Calculated results with some random noise added

- 3C-SiC, substitutional B on the Si site directly beside B at a site normally held by Si: approximate HSE06 binding energy (positive if they attract) (B_Si(-1) + B_Si(-1) → B_Si–B_Si(-2)) -0.47 eV
- ferroelectric orthorhombic HfO2, Zr at a Hf site paired with a V_O vacancy: approximate HSE06 binding energy, neutral complex from neutral partners -0.58 eV
- monoclinic ZrO2 [P21/c], single F interstitial immediately neighbouring Ca substituting for Zr: approximate HSE06 (remark: Ca_Zr–F_i can rearrange into a lower defect; F_i can rearrange into a lower defect) binding energy for E_F pinned at mid-gap -0.08 eV
- Hf0.5Zr0.5O2 in hafnia's polar orthorhombic form, with Hf and Zr in alternate (001) planes, vacancy left by a missing O atom as a nearest neighbour of one F atom in place of a host O atom: approximate HSE06 neutral complex dissociation energy 0.21 eV
- silicon, In_Si-In_Si pair: approximate HSE06 defect-pair binding energy for In_Si(0) + In_Si(0) → In_Si–In_Si(0) 1.08 eV